* orthorhombic TaO(BO$_{3}$) (Imma, orthorhombic): ML-r2SCAN+rVV10 mean electron effective mass 0.97 electron masses
* SrBeSnTe3 (P21/m): ML-r2SCAN+rVV10 mean electron effective mass 0.43 electron masses
* triclinic S$_{4}$I$_{2}$O$_{15}$ (P1, triclinic): ML-r2SCAN+rVV10 mean electron effective mass 3.2 electron masses
* cubic BaLaInSiO$_{6}$ (F-43m, cubic): ML-r2SCAN mean electron effective mass 0.38 electron masses
* rhombohedral CsLi$_{6}$ScGaSbO$_{9}$ (R-3m, rhombohedral): ML-r2SCAN mean electron effective mass 0.54 electron masses
* C10H14IN5O4 (Pm): ML-r2SCAN+rVV10 mean electron effective mass 8.8 electron masses
* rhombohedral Fe$_{3}$RuS$_{8}$ (R-3, rhombohedral): ML-r2SCAN+rVV10 mean electron effective mass 1.18 electron masses
* orthorhombic Ca$_{9}$B$_{2}$C$_{4}$Cl$_{8}$ (Cmcm, orthorhombic): ML-r2SCAN mean electron effective mass 0.77 electron masses
* monoclinic Rb$_{2}$TlInCl$_{6}$ (P2$_{1}$/c, monoclinic): ML-r2SCAN+rVV10 mean electron effective mass 0.74 electron masses
* monoclinic Ba$_{3}$P$_{14}$ (P2$_{1}$/c, monoclinic): ML-r2SCAN mean electron effective mass 1.36 electron masses
* Ca2InPO6 (P21/c): ML-r2SCAN mean electron effective mass 0.49 electron masses
* monoclinic Ca$_{2}$MgCl$_{6}$ (C2/c, monoclinic): ML-r2SCAN+rVV10 mean electron effective mass 0.75 electron masses
* orthorhombic Rb$_{2}$Se (Pnma, orthorhombic): ML-HSE06+SOC mean electron effective mass 0.29 electron masses
* rhombohedral HfC$_{2}$O$_{6}$ (R3, rhombohedral): ML-r2SCAN+rVV10 mean electron effective mass 1.50 electron masses
* hexagonal KNaMoO$_{2}$F$_{4}$ (P6$_{3}$/m, hexagonal): ML-r2SCAN mean electron effective mass 18.8 electron masses
* orthorhombic ZnNaVSe$_{4}$ (C222$_{1}$, orthorhombic): ML-r2SCAN+U mean electron effective mass 1.76 electron masses
* monoclinic Li$_{2}$Ni$_{3}$AlO$_{6}$ (C2, monoclinic): ML-r2SCAN+U mean electron effective mass 3.3 electron masses
* CaAl2Te2O2 (C2/c): ML-r2SCAN+U mean electron effective mass 0.49 electron masses
* C12H20OS4 (P-1): ML-HSE06 with spin-orbit coupling where it matters, over all directions mean electron effective mass 4.1 electron masses
* monoclinic Tl$_{2}$Y$_{2}$PaSe$_{6}$ (C2/m, monoclinic): ML-r2SCAN+rVV10 mean electron effective mass 2.72 electron masses
* orthorhombic Cs$_{2}$AgNbS$_{4}$ (Fddd, orthorhombic): ML-r2SCAN+rVV10 mean electron effective mass 3.2 electron masses
* tetragonal Mg$_{2}$Zn$_{2}$Cu$_{3}$Ni$_{3}$O$_{10}$ (I-4, tetragonal): ML-r2SCAN+U mean electron effective mass 3.4 electron masses
* triclinic InAlSe$_{2}$ (P1, triclinic): ML-r2SCAN+rVV10 mean electron effective mass 0.42 electron masses
* C6H6CdN8O4 (C2/c): ML-r2SCAN+rVV10 mean electron effective mass 11.8 electron masses